ML estimates for materials that may not exist (not calculations)

amorphous LaAlOxNy (La:Al = 50:50, O:N = 68:32); ML-r2SCAN+rVV10 (remark: a learned potential made the glass); ΔE_f -2.8 eV/atom